| crystal | space group | case | theory | remark | transition level above valence band (0/-1) [eV] |
|---|---|---|---|---|---|
| Zn3BeSe4 | I-42m | Ni_Be center | ML-r2SCAN+rVV10 with HSE06 band edges | further charges may be stable | 2.0 |